# Learned estimates of DFT results for known or invented materials (not calculations)

glassy Zn₀.₈₁P₀.₁₉O₁.₂₈₅ by ML-r2SCAN meta-GGA (remark: a learned potential made the glass) → static dielectric constant 10.6
glassy S₅₉Si₄₁ by ML-r2SCAN meta-GGA (remark: a learned potential made the glass) → static dielectric constant 5.44
glassy Si₀.₈Na₀.₁₁Al₀.₀₉O₁.₇₉ by ML-r2SCAN meta-GGA (remark: a learned potential made the glass) → static dielectric constant 4.57
glassy Si₀.₇₆H₀.₂₄ (density 2.196 g/cm³) by ML-r2SCAN meta-GGA (remark: a learned potential made the glass) → static dielectric constant 13.9
amorphous Si73Mo18B9 oxynitride with 51% N by ML-r2SCAN meta-GGA (remark: a learned potential made the glass) → static dielectric constant 8.2
glassy Si₀.₂₅B₀.₂₃C₀.₄₁N₀.₁₁ (density 2.850 g/cm³) by ML-r2SCAN meta-GGA (remark: a learned potential made the glass) → static dielectric constant 12.6
amorphous Ta73Al19Si8 oxide by ML-r2SCAN meta-GGA (remark: a learned potential made the glass) → static dielectric constant 13.9
glassy H₃₄Nb₆₆ (density 2.041 g/cm³) by ML-r2SCAN meta-GGA (remark: a learned potential made the glass) → static dielectric constant 16.2
glassy B₀.₄₄K₀.₃₂Si₀.₂₄O₁.₃ by ML-r2SCAN meta-GGA (remark: a learned potential made the glass) → static dielectric constant 5.41
amorphous Si76Mo14B10 oxide by ML-r2SCAN meta-GGA (remark: a learned potential made the glass) → static dielectric constant 4.42
glassy Si₀.₇₃H₀.₁₄N₀.₁₃ (density 2.211 g/cm³) by ML-r2SCAN meta-GGA (remark: a learned potential made the glass) → static dielectric constant 13.9
Al-P-Lu-O glass (cation ratio Al:P:Lu = 60:25:15) by ML-r2SCAN meta-GGA (remark: a learned potential made the glass) → static dielectric constant 7.45
glassy As₂₂Ga₁₇Se₂₅Si₃₆ by ML-r2SCAN meta-GGA (remark: a learned potential made the glass) → static dielectric constant 13.1
glassy Al₀.₄₃Pb₀.₃₃Zr₀.₂₄OxNy (N/(N+O) = 0.08) by ML-r2SCAN meta-GGA (remark: a learned potential made the glass) → static dielectric constant 16.3
glassy Si₀.₇₅Al₀.₁₈Zr₀.₀₇O₁.₉₁ by ML-r2SCAN meta-GGA (remark: a learned potential made the glass) → static dielectric constant 4.77
amorphous La66Ti20Sr14 oxide by ML-r2SCAN meta-GGA (remark: a learned potential made the glass) → static dielectric constant 23.1
glassy As₂₈Ge₄₄Se₂₈ by ML-r2SCAN meta-GGA (remark: a learned potential made the glass) → static dielectric constant 19.7
amorphous Sn69Al16Te15 oxide by ML-r2SCAN meta-GGA (remark: a learned potential made the glass) → static dielectric constant 14.1
glassy Ge₈In₁₃Sb₅Se₇₄ by ML-r2SCAN meta-GGA (remark: a learned potential made the glass) → static dielectric constant 14.2
amorphous In63Si19Hf18 oxide by ML-r2SCAN meta-GGA (remark: a learned potential made the glass) → static dielectric constant 14.2
amorphous Al54Ca24B13Ta9 oxide by ML-r2SCAN meta-GGA (remark: a learned potential made the glass) → static dielectric constant 9.5
glassy Zn₀.₅₁Sn₀.₃₁Ga₀.₁₈O₁.₄ by ML-r2SCAN meta-GGA (remark: a learned potential made the glass) → static dielectric constant 13.9
glassy Ga₀.₉₅Si₀.₀₅O₁.₅₂₅ by ML-r2SCAN meta-GGA (remark: a learned potential made the glass) → static dielectric constant 10.7
glassy La₀.₆₃Hf₀.₂₁Nb₀.₁₆O₁.₇₆₅ by ML-r2SCAN meta-GGA (remark: a learned potential made the glass) → static dielectric constant 24.0